These calculated values have been blurred a little, so none is exact

- β-Ga2O3 (space group C2/m), In on Ga's site next to interstitial O: approximate HSE06 hybrid DFT binding energy of the complex (In_Ga^{0} + O_i^{1+} → (In_Ga-O_i)^{1+}, energy cost of separating the pair) -0.16 eV
- monoclinic hafnium(IV) oxide (space group P2_1/c), vacancy–calcium defect pair (V_O–Ca_Hf): approximate HSE06 hybrid DFT (remark: the host may rearrange around Ca_Hf(0)) binding energy of the complex (neutral defects, energy cost of separating the pair) 7.1 eV
- α-aluminum(III) oxide, germanium–carbon defect pair (Ge_Al–C_Al): approximate HSE06 hybrid DFT (remark: C_Al–Ge_Al(-6) has rearranged away from the named sites; some electrons of C_Al–Ge_Al(-6) may be the host's own; C_Al–Ge_Al(-6) may not be converged; the host may rearrange around C_Al(-3); some electrons of Ge_Al(-3) may be the host's own) binding energy of the complex (Fermi level at the conduction band minimum, energy cost of separating the pair) 1.77 eV
- monoclinic ZrO2 (space group P21/c), La on Zr's site next to Sc on Zr's site: approximate HSE06 hybrid DFT (remark: the host may rearrange around La_Zr–Sc_Zr(0)) binding energy of the complex (La_Zr^{0} + Sc_Zr^{0} → (La_Zr-Sc_Zr)^{0}, energy cost of separating the pair) 1.54 eV
- ordered Hf0.5Zr0.5O2 (space group Pc), strontium–scandium defect pair (Sr_Hf–Sc_Hf), ordered alloy: approximate HSE06 hybrid DFT (remark: the host may rearrange around Sc_Hf–Sr_Hf(+2); the host may rearrange around Sr_Hf(+2)) binding energy of the complex (Sc_Hf^{0} + Sr_Hf^{2+} → (Sc_Hf-Sr_Hf)^{2+}, energy cost of separating the pair) 0.26 eV
- 3C-carborundum (space group F-43m), hydrogen–aluminum defect pair (H_i–Al_Si): approximate HSE06 hybrid DFT (remark: Al_Si(0) may not be converged) binding energy of the complex (neutral defects, energy cost of separating the pair) 2.8 eV